Within ML-r²SCAN+rVV10 with HSE06 band edges, the BaWO4 (001)/Rh (111) interface is found to have an electron barrier of 2.36 eV.

Within ML-r²SCAN+rVV10 with HSE06 band edges, Ir(111) on Sb2O3(100) (valentinite structure) is found to have an electron barrier of 1.51 eV.